ML-DFT (r2SCAN) gives the (110) Sc$_{2}$Pd$_{2}$Sn surface (space group #15) a work function of 3.69 eV.